# Predictions of a model fitted to DFT for known or invented materials (not first-principles results)

ML-r2SCAN run on monoclinic ScNb2FeCo2 [Pm] finished: heat of formation = -0.06 eV atom⁻¹
ML-r2SCAN run on tetragonal Sc4Pd3Zn [P4/mmm] finished: heat of formation = -0.79 eV atom⁻¹
ML-r2SCAN run on tetragonal LaCu2Ir2 [I4/mmm] finished: heat of formation = -0.34 eV atom⁻¹
ML-r2SCAN+rVV10 run on rhombohedral Li2PbSnBi5Sb [R3m] finished: heat of formation = -0.14 eV atom⁻¹
ML-r2SCAN run on NaCl·H2O [Cmcm] finished: heat of formation = -1.45 eV atom⁻¹
ML-r2SCAN run on Ca2Se3Pt [R-3m] finished: heat of formation = -1.50 eV atom⁻¹
ML-r2SCAN+rVV10 run on half-Heusler TbNiBi finished: heat of formation = -0.79 eV atom⁻¹
ML-r2SCAN run on V8In2P2C4S3 [Cmcm] finished: heat of formation = -0.73 eV atom⁻¹
ML-r2SCAN run on monoclinic K3NaHf2S6 [C2/m] finished: heat of formation = -1.76 eV atom⁻¹
ML-r2SCAN run on orthorhombic KBaLaInGe2 [Cmcm] finished: heat of formation = -0.57 eV atom⁻¹
ML-HSE06 run on monoclinic PbTaCu3O4 [P2/c] finished: heat of formation = -1.42 eV atom⁻¹
ML-r2SCAN run on monoclinic Sr8Bi2Si [C2/m] finished: heat of formation = -0.54 eV atom⁻¹
ML-r2SCAN run on tetragonal BaTi2P2O [P4/mmm] finished: heat of formation = -1.89 eV atom⁻¹
ML-r2SCAN+rVV10 run on orthorhombic Ti3ZnO [Cmcm] finished: heat of formation = -1.35 eV atom⁻¹
ML-r2SCAN run on Cu2AuGaS4 [I-42m] finished: heat of formation = -0.37 eV atom⁻¹
ML-rev-vdW-DF2 run on rhombohedral CdTi2O2N2 [R-3m] finished: heat of formation = -1.81 eV atom⁻¹